Calculated results with some random noise added

Compound	System	Functional	Transition level above valence band (0/-1) [eV]
monoclinic HfO2	Zr–Sc complex (ZrHf–ScHf)	approximate HSE06	0.35